Estimates from a network trained on simulations.

Within ML-DD-r2SCANH with spin-orbit coupling, ordered Hg₀.₇₅Zn₀.₂₅Te (space group Cm, no. 8) is found to have an excess of the least direct gap over the band gap by DD-r2SCANH of 0.00 eV.